Estimates for ideal, clean interfaces

## Y<sub>3</sub>TaO<sub>7</sub>(100) (C222<sub>1</sub>) on a Ta<sub>3</sub>N<sub>5</sub>(001) (Cmcm) substrate
ML-r2SCAN+rVV10 results
work of separation W<sub>sep</sub>: 2.25 J m-2

## SnSe<sub>2</sub>(0001) (P-3m1) on a GaBO<sub>3</sub>(10-11) (R-3c) substrate
ML-r2SCAN+rVV10 results
work of separation W<sub>sep</sub>: 0.29 J m-2

## PdHg(110) (P4/mmm) on a ZnSnF<sub>6</sub>(01-12) (R-3) substrate
ML-r2SCAN+rVV10 results
remark: this method failed a lab check: work of separation
work of separation W<sub>sep</sub>: 0.41 J m-2

## SrRuO<sub>3</sub>(100) (Pnma) on a FeSi(110) (P2<sub>1</sub>3) substrate
ML-r2SCAN+rVV10 results
remark: this method failed a lab check: work of separation
work of separation W<sub>sep</sub>: 2.27 J m-2